Estimates for ideal, clean interfaces

We ran ML-estimated r²SCAN+rVV10 on a rhodium(111)/barium hexafluorosilicate (11-20) stack (remark: this method failed a lab check: work of separation) and found that its W_sep is 0.41 J/m^2.